Surrogate-model predictions

Within surrogate r²SCAN+rVV10, Pd4S (001) grown on Cu (111) is found to have an ideal work of separation of 3.39 J m⁻².
Na3OCl (110) grown on KErTe2 (10-14) was studied in surrogate r²SCAN+rVV10, where its ideal work of separation equals 0.7 J m⁻².
Within surrogate r²SCAN+rVV10, In (101) grown on Cs (100) is found to have an ideal work of separation of 0.79 J m⁻².
Within surrogate r²SCAN+rVV10, CuAu3 (111) grown on TlAgTe (101) (remark: this method failed a lab check: work of separation) is found to have an ideal work of separation of 1.12 J m⁻².
Bi4Se3 (0001) grown on V3B4 (001) was studied in surrogate r²SCAN+rVV10, where its ideal work of separation equals 2.19 J m⁻².
Pm-3m NdHg(110) on Pmmn Cu3Al(001) was studied in surrogate r²SCAN+rVV10, where its ideal work of separation equals 2.31 J m⁻².
the valentinite-structured Sb2O3 (100)–Al (001) interface was studied in surrogate r²SCAN+rVV10 (remark: this method failed a lab check: a work of adhesion's change between two substrates), where its ideal work of separation equals 0.27 J m⁻².
Within surrogate r²SCAN+rVV10, AlN (11-20) grown on Sr4P2O (101) is found to have an ideal work of separation of 1.55 J m⁻².
DyH2 (110) grown on NbGa3 (001) was studied in surrogate r²SCAN+rVV10, where its ideal work of separation equals 1.93 J m⁻².
Ta2Se (001) grown on CdBr2 (0001) [4H polytype] was studied in surrogate r²SCAN+rVV10 (remark: this method failed a lab check: work of separation), where its ideal work of separation equals 0.32 J m⁻².
Within surrogate r²SCAN+rVV10, TiAl3 (101) grown on SmSI (0001) (remark: this method failed a lab check: work of separation) is found to have an ideal work of separation of 0.5 J m⁻².
HfSi (001) grown on LiGa (111) was studied in surrogate r²SCAN+rVV10, where its ideal work of separation equals 1.67 J m⁻².